Estimates, from a fitted model

compound | ML-estimated fusion temperature [K]
Ba₄SrCuPbF₁₆ is 1143
Ca2Al5Au2 (space group P21/m) is 1324
Mg₃Ge₂Br₁₄ is 527
Cr₂F is 1586
ScBi3Se3I6 is 841
Y₉C₇ is 1951
Mn3Pd5 is 1608
HI₃C is 380
Zr₃As₄ is 1996
Ag₃GaS₃ is 1010
B28Ga3 is 1766
bismuth nitride is 1049
Lu₂₆Mn₈In₉ is 1421
Ag₄K₂S₇Tl₄Zr is 988
ZrMn is 1636
Ti2Ge2O7 is 1404
Mn2Se5 is 1046
SCl4 is 254
ScAlF₆ is 1436
Na3P3PdO10 is 952
NdAg₃Cl₆ is 739
Zn₀.₈₅Cd₀.₁₅Se is 1580
Ge18VH15O2 is 571
Bi₂B₄O₉ is 1027
NdTmIr₂Pt is 2041
Cs₆Ag₃HICl₉ is 649
Lu26Ga9Ru8 is 1398
La₃BiO₇ is 2040
Sm26Al9Ir8 is 1252
CeCoPt₂ (space group P4/mmm) is 1605
Br4Ir is 506
SbH₉Co₃ is 668